Output of a DFT surrogate for real and hypothetical materials (not calculations).

Q: What does ML-r2SCAN+rVV10 give for hexagonal Ag3BMo2S3O4 [P63/mmc, #194]?
A: The stiffness coefficient c44 is 1.0 GPa.

Task: estimate the ML-r2SCAN+U and HSE06 result for tetragonal Al5Cr14Ge3Sb3O42 [I41/a, #88].
Answer: stiffness coefficient c44 108.3 GPa

Task: estimate the ML-DFT-r2SCAN result for CaNbAl4 [F-43m].
Answer: stiffness coefficient c44 80.6 GPa

Task: estimate the ML-DFT-r2SCAN result for trigonal Ti3GaPN [P-3m1, #164].
Answer: stiffness coefficient c44 130.1 GPa

Task: estimate the ML-DFT-r2SCAN result for tetragonal MnMo5Si [P4/mmm, #123].
Answer: stiffness coefficient c44 104.1 GPa

Q: What does ML-DFT-r2SCAN give for Ir2Co3 [I4/mmm]?
A: The stiffness coefficient c44 is 172.7 GPa.

Task: estimate the ML-DFT-r2SCAN result for rhombohedral Zr3Ti4In [R-3m, #166].
Answer: stiffness coefficient c44 39.9 GPa

Q: What does ML-DFT-r2SCAN give for orthorhombic YNbO3 [Imma, #74]?
A: The stiffness coefficient c44 is 59.8 GPa.

Task: estimate the ML-DFT-r2SCAN result for MnAlB3O7 [Cmme].
Answer: stiffness coefficient c44 121.5 GPa

Task: estimate the ML-DFT-r2SCAN result for triclinic Sc4Ga8CoPt2Rh [P1, #1].
Answer: stiffness coefficient c44 55.3 GPa

Q: What does ML-DFT-r2SCAN give for hexagonal V4FeAsN2 [P-6m2, #187]?
A: The stiffness coefficient c44 is 120.1 GPa.

Q: What does ML-r2SCAN+rVV10 give for orthorhombic Be2SnHg6F18 [Cmcm, #63]?
A: The stiffness coefficient c44 is 11.9 GPa.

Q: What does ML-DFT-r2SCAN give for cubic Tb4MgGa6Al6 [Im-3m, #229]?
A: The stiffness coefficient c44 is 48.1 GPa.

Task: estimate the ML-DFT-r2SCAN result for orthorhombic V4Ni6Se2S3 [Pnma, #62].
Answer: stiffness coefficient c44 50.6 GPa

Q: What does ML-DFT-r2SCAN give for hexagonal SrAg6Ru4O19 [P-6m2, #187]?
A: The stiffness coefficient c44 is 28.9 GPa.

Task: estimate the ML-DFT-r2SCAN result for orthorhombic lithium zinc silicate [Pnma, #62].
Answer: stiffness coefficient c44 53.7 GPa

Q: What does ML-r2SCAN+rVV10 give for MoSi2P4 [R3m]?
A: The stiffness coefficient c44 is 16.8 GPa.

Task: estimate the ML-DFT-r2SCAN result for monoclinic SnMnS2 [Cc, #9].
Answer: stiffness coefficient c44 12.4 GPa

Task: estimate the ML-DFT-r2SCAN result for orthorhombic MgTiVS4 [Imm2, #44].
Answer: stiffness coefficient c44 38.1 GPa

Task: estimate the ML-r2SCAN+rVV10 and r2SCAN result for trigonal BaZn2GeSb [P3m1, #156].
Answer: stiffness coefficient c44 19.7 GPa

Task: estimate the ML-DFT-r2SCAN result for monoclinic SrCaZr2S4 [P2/m, #10].
Answer: stiffness coefficient c44 69.0 GPa

Task: estimate the ML-DFT-r2SCAN result for trigonal SrScGaO6 [P-31c, #163].
Answer: stiffness coefficient c44 41.6 GPa

Task: estimate the ML-DFT-r2SCAN result for rhombohedral Fe2Te6MoRh7 [R-3m, #166].
Answer: stiffness coefficient c44 38.0 GPa

Q: What does ML-r2SCAN+rVV10 give for triclinic Sb2SiS6 [P-1, #2]?
A: The stiffness coefficient c44 is 11.1 GPa.